Estimates, from a fitted model

Each compound, then its ML-estimated atomic volume [Å^3]
TbBi2Ir 24.2
RbBePS4 24.0
Ge2Si5 20.7
TiH14C4Se2I6N8 17.12
ZnB2C4N4 14.77
AgMn4ClO4 13.99
Pb0.95Fe0.02Nb1.98Ti0.05Ta0.01O6 13.47
SnB7 9.65
HfTa2 19.73
Rb2CrMo3O13 15.96
K5LiS4Br2O12 17.89
Ca4V2(Se2O7)3 (space group Fdd2) 14.01
CsCu2H2V3Cr3O 13.57
GaH5SeCl5O3 16.89
SiZn2 17.36
Zr0.89Ti0.11O2 11.38